{"formula": "Bi4V2O11", "sg": "C2", "xc": "ML-r2SCAN", "effective mass of a hole (m*h) [m₀]": 4.1}
{"formula": "CeNiB4", "sg": "I4/mmm", "case": "boron–cerium anti-site defect pair, charge: 0", "xc": "ML-r2SCAN", "total energy change on exchanging the positions of two nearby atoms [eV]": 8.72}